Machine-learning estimates, not calculations

1. 4H-silicon carbide, Cl–Cr defect pair (Cl(i)–Cr(Si)): ML-predicted HSE06 association energy for neutral defects (energy cost of separating the pair) 2.38 eV
2. monoclinic zirconia, Ta–Ba defect pair (Ta(Zr)–Ba(Zr)): surrogate HSE06 association energy for (Ba(Zr)–Ta(Zr))•• from Ba(Zr)• + Ta(Zr)• (energy cost of separating the pair) 0.07 eV
3. IGZO in P2/m, #10, Co–Y defect pair (Co(i)–Y(Ga)), ordered alloy: ML-predicted HSE06 association energy for neutral defects (energy cost of separating the pair) 0.14 eV
4. beta-silicon nitride in P6_3/m, #176, S–C defect pair (S(N)–C(N)): surrogate HSE06 association energy for neutral defects (energy cost of separating the pair) 3.38 eV